Surrogate-model predictions

cubic LaCd(110) on top of trigonal La2O3(01-11) / surrogate r2SCAN+rVV10 (remark: this method failed a lab check: work of separation) / ideal work of separation (W_sep) 1 J m-2
bct In(110) on top of tetragonal Ta4N5(100) / surrogate r2SCAN+rVV10 / ideal work of separation (W_sep) 1.6 J m-2
hexagonal C(0001) on top of orthorhombic MgSiN2(120) / surrogate r2SCAN+rVV10 (remark: this method failed a lab check: work of separation) / ideal work of separation (W_sep) 0.5 J m-2
α-Tl(10-11) on top of orthorhombic V3B4(001) / surrogate r2SCAN+rVV10 / ideal work of separation (W_sep) 2.2 J m-2
Pm-3m ScPt3(100) on Fm-3m Ni(100) / surrogate r2SCAN+rVV10 / ideal work of separation (W_sep) 4.2 J m-2
tetragonal BaTiO3(100) on top of rhombohedral RbNdSe2(10-14) / surrogate r2SCAN+rVV10 / ideal work of separation (W_sep) 0.9 J m-2
I4/mmm Ba4Sb2O(001) on Pnma LaGaO3(100) / surrogate r2SCAN+rVV10 / ideal work of separation (W_sep) 1.1 J m-2
body-centered cubic Mo(111) on top of rhombohedral RbLuO2(0001) / surrogate r2SCAN+rVV10 (remark: this method failed a lab check: work of separation) / ideal work of separation (W_sep) 0.4 J m-2
orthorhombic ZrPtGe(001) on top of α-Tl(10-11) / surrogate r2SCAN+rVV10 / ideal work of separation (W_sep) 1.7 J m-2
rhombohedral Pt2Te3(0001) on top of cubic Tl2PtCl6(111) / surrogate r2SCAN+rVV10 (remark: this method failed a lab check: work of separation) / ideal work of separation (W_sep) 0.4 J m-2
AgMg(110)/RuO2(100) / surrogate r2SCAN+rVV10 (remark: this method has passed no lab check, and failed one on pairs that react) / separation work 2.5 J m-2
tetragonal ZrS(001) on top of L-Mg2NF(001) / surrogate r2SCAN+rVV10 (remark: this method failed a lab check: work of separation) / ideal work of separation (W_sep) 0.7 J m-2
rhombohedral Sb(0001) on top of hexagonal BaNiO3(10-10) / surrogate r2SCAN+rVV10 (remark: this method failed a lab check: work of separation) / ideal work of separation (W_sep) 0.3 J m-2
CsCl-type TiRe(110) on top of orthorhombic Zn2SnO4(100) [spinel (110)] / surrogate r2SCAN+rVV10 (remark: this method failed a lab check: work of separation) / ideal work of separation (W_sep) 2.9 J m-2
cubic Pd13Te3(111) on top of tetragonal Zr2Ni(110) / surrogate r2SCAN+rVV10 / ideal work of separation (W_sep) 4.5 J m-2
P6/mmm LaCu2(0001) on P63mc ZnS(10-10) [4H polytype] / surrogate r2SCAN+rVV10 (remark: this method failed a lab check: work of separation) / ideal work of separation (W_sep) 1.4 J m-2
tetragonal AgInSe2(101) on top of cubic CeO2(110) / surrogate r2SCAN+rVV10 / ideal work of separation (W_sep) 0.5 J m-2
Mn5Si3-type Ti5Si3(10-10) on top of rhombohedral InF3(10-14) / surrogate r2SCAN+rVV10 (remark: this method failed a lab check: work of separation) / ideal work of separation (W_sep) 3.4 J m-2
hexagonal Ti2AlC(0001) on top of CsCl-type VTc(110) / surrogate r2SCAN+rVV10 / ideal work of separation (W_sep) 5.2 J m-2
Fm-3m HfN(100) on R-3 SbI3(10-11) / surrogate r2SCAN+rVV10 (remark: this method failed a lab check: work of separation) / ideal work of separation (W_sep) 1.2 J m-2
cubic MgSe2(100) on top of tetragonal InGaSb2(100) [zincblende (110)] / surrogate r2SCAN+rVV10 / ideal work of separation (W_sep) 0.4 J m-2
hexagonal TaB2(10-11) on top of TaN(10-11) (P-62m) / surrogate r2SCAN+rVV10 / ideal work of separation (W_sep) 3 J m-2
I4/mcm Nb5Si3(101) on P6/mmm BaAg5(0001) / surrogate r2SCAN+rVV10 / ideal work of separation (W_sep) 2.3 J m-2
C2/m TiO(20-1) on I4/mmm In(001) / surrogate r2SCAN+rVV10 / ideal work of separation (W_sep) 1.5 J m-2